{"formula": "Hf4Ca3", "sg": "I4/mmm", "xc": "ML-r2SCAN", "reflectance at the dip [%]": 44}
{"formula": "cubic Ag₃As", "sg": "Pm3̄m", "xc": "ML-r2SCAN", "reflectance at the dip [%]": 42}
{"formula": "rhombohedral Cu₂Au₄SbIn", "sg": "R3̄m", "xc": "ML-r2SCAN", "reflectance at the dip [%]": 64}
{"formula": "orthorhombic Dy₃Al₈", "sg": "Immm", "xc": "ML-r2SCAN", "reflectance at the dip [%]": 55}
{"formula": "tetragonal In₂Pt₄AlGe₃", "sg": "P4̄m2", "xc": "ML-r2SCAN", "reflectance at the dip [%]": 47}
{"formula": "hexagonal C₃NiIr₂Al₃", "sg": "P6̄2m", "xc": "ML-r2SCAN", "reflectance at the dip [%]": 37}
{"formula": "rhombohedral CaMn₂Au₄As", "sg": "R3̄m", "xc": "ML-r2SCAN", "reflectance at the dip [%]": 53}
{"formula": "HfRh14Nb", "sg": "Cmmm", "xc": "ML-r2SCAN", "reflectance at the dip [%]": 66}
{"formula": "cubic ScAlCuGa", "sg": "F4̄3m", "xc": "ML-r2SCAN", "reflectance at the dip [%]": 49}
{"formula": "Mg5Mn3Ni2P10Ru5", "sg": "P-4m2", "xc": "ML-r2SCAN", "reflectance at the dip [%]": 41}
{"formula": "rhombohedral In₄Ni₃", "sg": "R3̄", "xc": "ML-r2SCAN", "reflectance at the dip [%]": 50}
{"formula": "CdBiAs", "sg": "R3m", "xc": "ML-r²SCAN+rVV10", "reflectance at the dip [%]": 53}
{"formula": "Ce4Np3CdRh", "sg": "Pmmm", "xc": "ML-r2SCAN", "reflectance at the dip [%]": 57}
{"formula": "orthorhombic Ba₃Th₆Cu₃Te₈", "sg": "Imm2", "xc": "ML-r²SCAN+rVV10", "reflectance at the dip [%]": 25}
{"formula": "orthorhombic TaP₃", "sg": "Imm2", "xc": "ML-r2SCAN", "reflectance at the dip [%]": 40}
{"formula": "orthorhombic Pd₂PtB", "sg": "Pmmn", "xc": "ML-r2SCAN", "reflectance at the dip [%]": 50}